ML-HSE06 gives Cs3VO(CO3)(O2)2 (Cm) a high-frequency dielectric constant ε_∞ of 2.56.
ML-r2SCAN+U predicts that P2W2O11 (C2/m) has a high-frequency dielectric constant ε_∞ of 3.79.
ML-r²SCAN predicts that Mo8PtPb21O47 (R3m) has an ε_∞ (r2SCAN) of 5.23.
ML-HSE06 gives BaLa2NbN4F (I4/mcm) a high-frequency dielectric constant ε_∞ of 6.22.
ML-r²SCAN gives Sc2Hf3Ir3Cu2Ge2Sb3 (R3m) an ε_∞ (r2SCAN) of 17.7.
ML-r²SCAN gives calcium orthostannate (Ca2SnO4) (Pbca) an ε_∞ (r2SCAN) of 3.59.
ML-r2SCAN and HSE06 gives Ca3Cu2O5 (Immm) a high-frequency dielectric constant ε_∞ of 4.55.
ML-r²SCAN gives Ga3Ag6B3Te8Se4 (C222) a high-frequency dielectric constant ε_∞ of 9.1.
ML-r2SCAN0 predicts that Pb2Mn5O12 (Pc) has a high-frequency dielectric constant ε_∞ of 5.63.
ML-HSE06 predicts that NdS3O9·3H2O (P-6) has a high-frequency dielectric constant ε_∞ of 2.48.
ML-HSE06 gives HgCr2O4 (Fd-3m) a high-frequency dielectric constant ε_∞ of 5.18.
ML-r2SCAN+U+rVV10 and HSE06 predicts that NH4Lu3O7 (P-1) has a high-frequency dielectric constant ε_∞ of 3.21.